Surrogate-model predictions

crystal  symmetry  system  functional  result
α-Al2O3  R-3c  Mn on Al's site next to Y on Al's site  surrogate HSE  binding energy Eb ((Mn(Al)–Y(Al))^{+} formed from Mn(Al)^{+} + Y(Al)^{0}, energy cost of separating the pair) 0.26 eV
2H-WSe2  P63/mmc  Si–vacancy defect pair (SiW–VSe)  estimated HSE  binding energy Eb ((Si(W)–Va(Se))^{2-} formed from Si(W)^{2-} + Va(Se)^{0}, energy cost of separating the pair) 0.35 eV